Predictions of a model fitted to DFT for known or invented materials (not simulated directly)

Task: estimate the ML-DFT-HSE06 result for monoclinic Tl2PtBrF5 in C2/c.
Answer: estimated band gap E_g 2.9 eV

Q: What does ML-DD-RSH-CAM with spin-orbit coupling give for tetragonal KNaCuAsO4 in I-4?
A: The estimated band gap E_g is 4.8 eV.